ML-r2SCAN+rVV10 with HSE06 band edges predicts that hexagonal CdS(11-20) with a cubic ScN(100) overlayer has a ΔE_c (ScN relative to CdS) of -0.3 eV.

ML-r2SCAN+rVV10 with HSE06 band edges gives orthorhombic Rb₂ZnCl₄(001) with a rhombohedral InF₃(10-14) overlayer a ΔE_c (InF₃ relative to Rb₂ZnCl₄) of -2.0 eV.

ML-r2SCAN+rVV10 with HSE06 band edges gives cubic ZnTe(110) with an orthorhombic BaPdS₂(010) overlayer a ΔE_c (BaPdS₂ relative to ZnTe) of -1.3 eV.

ML-r2SCAN+rVV10 with HSE06 band edges predicts that cubic BaSnO₃(100) with a cubic La₂Hf₂O₇(110) overlayer has a ΔE_c (La₂Hf₂O₇ relative to BaSnO₃) of 3.4 eV.

ML-r2SCAN+rVV10 with HSE06 band edges predicts that tetragonal Rb₂CaH₄(001) with a hexagonal MoSe₂(0001) overlayer has a ΔE_c (MoSe₂ relative to Rb₂CaH₄) of -3.1 eV.

ML-r2SCAN+rVV10 with HSE06 band edges predicts that Pnma SrV2O6(001) on Pnma NaMgF3(010) has a ΔE_c (SrV₂O₆ relative to NaMgF₃) of -3.3 eV.

ML-r2SCAN+rVV10 with HSE06 band edges predicts that R-3m LaCuO2(01-12) on R-3c GaF3(01-12) has a ΔE_c (LaCuO₂ relative to GaF₃) of 1.3 eV.

ML-r2SCAN+rVV10 with HSE06 band edges predicts that orthorhombic Ca₂Sn(100) with a cubic LaAlO₃(110) overlayer has a ΔE_c (LaAlO₃ relative to Ca₂Sn) of -0.2 eV.

ML-r2SCAN+rVV10 with HSE06 band edges predicts that R-3c PrAlO3(10-11) on R3m MoS2(0001) (remark: 4f levels left out) has a ΔE_c (PrAlO₃ relative to MoS₂) of 2.6 eV.

ML-r2SCAN+rVV10 with HSE06 band edges predicts that orthorhombic InS(101) with an orthorhombic Sr₃GeO(100) overlayer has a ΔE_c (Sr₃GeO relative to InS) of 0.4 eV.

ML-r2SCAN+rVV10 with HSE06 band edges predicts that Fm-3m MgS(100) on I-42m Zr3GeO8(101) has a ΔE_c (MgS relative to Zr₃GeO₈) of 0.0 eV.

ML-r2SCAN+rVV10 with HSE06 band edges predicts that tetragonal Pb₂ZrTiO₆(110) [perovskite (100)] with a cubic BaSnO₃(100) overlayer has a ΔE_c (BaSnO₃ relative to Pb₂ZrTiO₆) of -1.9 eV.